YGa2 on GaN(000-1) | ML-r2SCAN | interfacial energy per unit area (γ_int) 1.04 J m⁻²
yttrium dicarbide on a gallium arsenide (100) substrate | ML-r2SCAN | interfacial energy per unit area (γ_int) -0.28 J m⁻²